These calculated values have been blurred a little, so none is exact.

Turning to the selenium impurity occupying silicon site 8 in plane 5, surrounded by 4 Si, at an amorphous Ti0.50Si0.50 contact on silicon (wide sample 1), the approximate r2SCAN (Ansatz, on VASP's structure, k points: 3) impurity segregation energy from the bulk amounts to about -0.34 eV.
System: the Sn-for-Ge substitution on the amorphous side of the Ti0.33(Si,Ge)0.67/Si0.5Ge0.5 junction (sample 4, site 4, local environment: 2 Ti, 3 Ge, 1 Si); functional: approximate HSE06 with spin–orbit coupling; impurity segregation energy from the bulk: about -0.74 eV.
In approximate r2SCAN (Ansatz, on VASP's structure), the impurity segregation energy from the bulk associated with As for Si in plane 3 (site 2, with 2 Ge and 2 Si as neighbours) at a contact of amorphous Ti0.50(Si,Ge)0.50 on Si0.5Ge0.5, wide sample 10 is about -0.7 eV.
The value we adopt for the approximate r2SCAN (VASP, unrelaxed, k points: 4) impurity segregation energy from the bulk of an amorphous Ti0.50(Si,Ge)0.50 contact to Si0.5Ge0.5 with Al replacing Ge at film site 13 (neighbors: 8 Ti + 1 Si, sample 3) is about -0.05 eV.
Density functional theory with approximate HSE06 (VASP, unrelaxed) puts the impurity segregation energy from the bulk for interstitial B in the amorphous film of an a-Hf0.50Si0.50/Si contact (site 2, 3 Hf and 5 Si neighbors, sample 3) at -1.04 eV.
For the impurity segregation energy from the bulk for Ga for Si in plane 5 (site 1, with 4 Si as neighbours) at a contact of amorphous Ti0.50Si0.50 on Si, sample 1, the approximate HSE06 (Ansatz, unrelaxed) value is about -0.83 eV.
The impurity segregation energy from the bulk for Ga for Si in plane 2 (site 4, with 2 Co and 3 Si as neighbours) at a contact of amorphous Co0.50Si0.50 on Si, sample 1, according to approximate r2SCAN (VASP, unrelaxed, k points: 2), is about -0.75 eV.
The approximate r2SCAN (VASP, unrelaxed, cells: 2) value of the impurity segregation energy from the bulk for the phosphorus impurity occupying silicon site 7 in plane 4, surrounded by 4 Si, at an amorphous Ti0.50Si0.50 contact on silicon (wide sample 5) is about -0.54 eV.
For a-Co0.50Si0.50/Si (contact sample 1, dopant: P_Si, plane 5, site 1, NN: 4 Si), we find the approximate r2SCAN (Ansatz, unrelaxed, k points: 4) impurity segregation energy from the bulk to be about -0.54 eV.
The impurity segregation energy from the bulk obtained with approximate r2SCAN (VASP, relaxed, k points: 3) for the arsenic impurity occupying silicon site 1 in plane 5, surrounded by 4 Si, at an amorphous Ti0.50Si0.50 contact on silicon (wide sample 1) is about -0.34 eV.
This section concerns a-Ti0.50Si0.50/Si (contact sample 17, dopant: P_Si, plane 5, site 1, NN: 4 Si), whose impurity segregation energy from the bulk in approximate r2SCAN (Ansatz, on VASP's structure) is about -0.39 eV.
At the approximate r2SCAN (Ansatz, on VASP's structure) level, the impurity segregation energy from the bulk for wide sample 6 of the Si0.5Ge0.5/amorphous Ti0.50(Si,Ge)0.50 junction with Ge replaced by B at site 6 of atomic plane 1 (neighbour shell of 1 Ti, 1 Ge and 2 Si) is 0.10 eV.
Q: What is the approximate HSE06 (VASP, unrelaxed, k points: 2, spin: True) impurity segregation energy from the bulk for an amorphous Ti0.62(Si,Ge)0.38 contact to Si0.5Ge0.5 with S replacing Ge at film site 6 (neighbors: 7 Ti + 2 Si, sample 4)? A: -2.44 eV.
For S for Si in plane 1 (site 3, with 2 Ti, 2 Ge and 1 Si as neighbours) at a contact of amorphous Ti0.50(Si,Ge)0.50 on Si0.5Ge0.5, wide sample 3, the impurity segregation energy from the bulk expected from approximate HSE06 with spin–orbit coupling is about -2.58 eV.
